Neural-network predictions for materials that may not exist (not calculations).

With ML-r²SCAN+rVV10, we obtain for the Ni (111)–Ga2O3 (100) (β-gallia structure) interface (remark: this method failed a lab check) a W_sep of 1.05 J/m^2.

Calculations on the CuZn (110)–VC (001) (rock salt type) interface with ML-r²SCAN+rVV10 (remark: this method failed a lab check) yield a W_sep of 1.95 J/m^2.

With ML-r²SCAN+rVV10, we obtain for the Os (0001)–PbF2 (111) (fluorite type) interface (remark: this method failed a lab check) a W_sep of 0.90 J/m^2.

With ML-r²SCAN+rVV10, we obtain for the Ag (111)–Mo2N (001) (anti-anatase type) interface (remark: this method failed a lab check) a W_sep of 2.29 J/m^2.

With ML-r²SCAN+rVV10, we obtain for the Mo (110)–Hf-terminated SrHfO3 (010) (orthorhombic perovskite type) interface (remark: this method failed a lab check) a W_sep of 1.73 J/m^2.

With ML-r²SCAN+rVV10, we obtain for the CuZn (110)–TiO2 (001) (anatase structure) interface (remark: this method failed a lab check) a W_sep of 0.90 J/m^2.

With ML-r²SCAN+rVV10, we obtain for the Pd (001)–Ti-terminated Ti3SiC2 (0001) (312 MAX type) interface (remark: this method failed a lab check) a W_sep of 5.77 J/m^2.

Calculations on Pd(111) on GaPO4(01−12) (berlinite structure) with ML-r²SCAN+rVV10 (remark: this method failed a lab check) yield a W_sep of 0.91 J/m^2.

With ML-r²SCAN+rVV10, we obtain for the Sr (111)–CdF2 (110) (fluorite type) interface (remark: this method failed a lab check) a W_sep of 2.56 J/m^2.

Calculations on the Sc (0001)–SrO (001) (rock salt type) interface with ML-r²SCAN+rVV10 (remark: this method failed a lab check) yield a W_sep of 1.17 J/m^2.

Calculations on the Cu3Au (111)–MoO2 (010) (tugarinovite type) interface with ML-r²SCAN+rVV10 (remark: this method failed a lab check) yield a W_sep of 0.93 J/m^2.

Calculations on the Pt (001)–Li2O (111) (antifluorite type) interface with ML-r²SCAN+rVV10 (remark: this method failed a lab check) yield a W_sep of 1.13 J/m^2.

Calculations on the RuAl (110)–RhSi (110) (FeSi type) interface with ML-r²SCAN+rVV10 (remark: this method failed a lab check) yield a W_sep of 3.63 J/m^2.

Calculations on the NiAl (110)–CdF2 (110) (fluorite type) interface with ML-r²SCAN+rVV10 (remark: this method failed a lab check) yield a W_sep of 1.37 J/m^2.

With ML-r²SCAN+rVV10, we obtain for the Pd (001)–TiSi2 (001) (C49 structure) interface (remark: this method failed a lab check) a W_sep of 4.74 J/m^2.

Calculations on the RuAl (110)–Mo5Si3 (101) (W5Si3 type) interface with ML-r²SCAN+rVV10 (remark: this method failed a lab check) yield a W_sep of 4.30 J/m^2.